Estimates, from a fitted model

For each compound: ML-estimated band gap [eV]; ML-estimated melting point [K]
LiMgAs0.78V0.22O4 3.8 1336
EuBSbS4 1.9 1028
ErTi2AgO6 2.8 1666
K0.75Tl0.25S 2.2 867
Bi0.3Sb1.7O3 2.9 990
Rb2AgBiBr5.9I0.1 2.1 776
Bi1.63Sb0.37Te3 0.15 856
Sn2AgNa5S7 2.5 903